- ScAlN2(110) [wurtzite (10-10)] with a RbF(100) overlayer, fit 2: ML-r2SCAN+rVV10 with HSE06 band edges valence band lineup (RbF measured from ScAlN2) -4.6 eV
- Fd-3m MgAl2O4(110) on R-3m RbHoSe2(10-14): ML-r2SCAN+rVV10 with HSE06 band edges (remark: 4f levels left out) valence band lineup (MgAl2O4 measured from RbHoSe2) -2.9 eV
- AlP(110) with a monoclinic Ga2O3(100) overlayer: ML-r2SCAN+rVV10 with HSE06 band edges valence band lineup (Ga2O3 measured from AlP) -2.6 eV
- P21/c NdS2(010) on Fm-3m K2Pt(111): ML-r2SCAN+rVV10 with HSE06 band edges (remark: 4f levels left out) valence band lineup (NdS2 measured from K2Pt) -0.6 eV
- ZnGeN2(010) with a Lu2Si2O7(010) overlayer, fit 2: ML-r2SCAN+rVV10 with HSE06 band edges valence band lineup (Lu2Si2O7 measured from ZnGeN2) -1.6 eV
- BaSnO3(100) with a P2O5(100) overlayer: ML-r2SCAN+rVV10 with HSE06 band edges valence band lineup (P2O5 measured from BaSnO3) -4.6 eV
- P42/nmc ZrO2(101) on P-3m1 BaMg2Sb2(0001): ML-r2SCAN+rVV10 with HSE06 band edges valence band lineup (ZrO2 measured from BaMg2Sb2) -4.1 eV
- TiO2(100) [P4_2/mnm] with a ScN(100) overlayer: ML-r2SCAN+rVV10 with HSE06 band edges valence band lineup (ScN measured from TiO2) 2.9 eV